formula & symmetry & system & functional & result \\
\hline
ScGaSb$_2$ & C222$_1$ & (131) face & ML-RPBE & adsorption energy of N by RPBE -0.1 eV \\
Pb$_2$Li$_2$O$_7$ & P4$_2$/mmc & (102) face & ML-RPBE & adsorption energy of Cl by RPBE 0.1 eV \\
HgZnTe$_2$ & P$\bar{4}$m2 & (112) face & ML-RPBE & adsorption energy of C by RPBE 4.8 eV \\
Y$_2$CoCr$_2$F$_{15}$ & R$\bar{3}$c & (10$\bar{1}$10) face & ML-r2SCAN & adsorption energy of H2O by r2SCAN -1.5 eV \\
Ca$_2$ZnSbN & P4/mmm & (100) face & an ML model of the study of adsorption in HSE06+D4 (starting from r2SCAN's structures) & adsorption energy of H by HSE06+D4 -0.5 eV \\
Co$_3$V & P6$_3$/mmc & (10$\bar{1}$3) face & ML-RPBE & adsorption energy of H by RPBE -0.7 eV \\
Ra$_2$Ga$_2$O$_5$ & Pbca & (010) face & ML-RPBE & adsorption energy of OH by RPBE 1.0 eV \\
LiGd2CdSb2 & Immm & (107) surface & ML-RPBE & adsorption energy of N by RPBE -0.8 eV \\
Cs$_2$OsO$_3$ & P6$_3$/mmc & (0001) face & ML-RPBE & adsorption energy of H by RPBE 0.1 eV \\
MoFeIrPt & P2/m & (001) face & ML-RPBE & adsorption energy of N by RPBE -0.3 eV \\
Pd$_2$RhSn$_3$ & Pnma & (201) face & ML-RPBE & adsorption energy of H by RPBE -0.1 eV \\
Co$_2$Ge & Pnma & (013) face & an ML model of the study of adsorption in HSE06+D4 (starting from r2SCAN's structures) & adsorption energy of N by HSE06+D4 -0.4 eV \\
Hg3Pd3Be2 & P-62m & (10-10) surface & ML-r2SCAN & adsorption energy of H by r2SCAN -0.1 eV \\
Zr2CoGa3 & P63/mmc & (10-10) surface & ML-r2SCAN & adsorption energy of H by r2SCAN -0.9 eV \\
BaRh$_2$Sn & R$\bar{3}$m & (20$\bar{2}$5) face & ML-RPBE & adsorption energy of N by RPBE 0.0 eV \\
CaGeO$_3$ & Pnma & (101) face & an ML model of the study of adsorption in HSE06+D4 (starting from r2SCAN's structures) & adsorption energy of CO by HSE06+D4 -0.6 eV \\
Y$_3$ThGe$_2$Te$_2$ & R3m & (01$\bar{1}$8) face & ML-RPBE & adsorption energy of N by RPBE -0.9 eV \\
NiIr & Pnma & (011) face & ML-r2SCAN & adsorption energy of NH3 by r2SCAN -1.2 eV \\
Sr2Rh & I4/mmm & (103) surface & an ML model of the study of adsorption in HSE06 (starting from r2SCAN+rVV10's structures) & adsorption energy of H by HSE06 -0.9 eV \\
cerium copper silicide CeCu4Si3 & P4/mmm, no. 123 & (113) face & an ML model of the study of adsorption in HSE06 (starting from r2SCAN's structures) & adsorption energy of H by HSE06 -0.5 eV \\
La2NiO4 & Cmce & (100) surface & an ML model of the study of adsorption in HSE06 (starting from r2SCAN's structures) & adsorption energy of OH by HSE06 0.3 eV \\
CaRhGe & Pnma & (101) face & ML-RPBE & adsorption energy of H by RPBE -0.6 eV \\
LaPdBi$_2$ & P4/nmm & (201) face & ML-RPBE & adsorption energy of N by RPBE 0.4 eV \\
InZr4S8 & F-43m & (100) surface & ML-r2SCAN & adsorption energy of O by r2SCAN -0.3 eV \\
Pt$_2$AuSn$_2$Te$_2$ & P$\bar{3}$m1 & (0001) face & ML-RPBE & adsorption energy of OOH by RPBE 4.5 eV \\
CaLa3Rh2 & C2/m & (101) surface & ML-RPBE & adsorption energy of H by RPBE -0.6 eV \\
Sc$_2$CrGaC & P4/mmm & (001) face & ML-RPBE & adsorption energy of N by RPBE -1.9 eV \\
BaZr$_3$C$_2$N$_2$ & R$\bar{3}$m & (01$\bar{1}$8) face & ML-r2SCAN & adsorption energy of Cl by r2SCAN -2.1 eV \\
HfPd2 & Cmcm & (130) surface & ML-RPBE & adsorption energy of O by RPBE -1.6 eV \\
Nb$_3$Al$_2$O & P4$_1$32 & (210) face & ML-r2SCAN & adsorption energy of H by r2SCAN -1.1 eV \\
Zr$_2$Si & Pnma & (201) face & an ML model of the study of adsorption in HSE06+D4 (starting from r2SCAN's structures) & adsorption energy of OH by HSE06+D4 -2.7 eV \\
Th$_4$Fe$_6$O$_{19}$ & I23 & (110) face & an ML model of the study of adsorption in HSE06+D4 (starting from r2SCAN's structures) & adsorption energy of H by HSE06+D4 -2.3 eV \\